At the ML-r²SCAN+rVV10 with HSE06 band edges level, the rhombohedral Al2O3(01-12)/BaHBr(001) interface shows a valence band step from BaHBr to Al2O3 of -1.75 eV.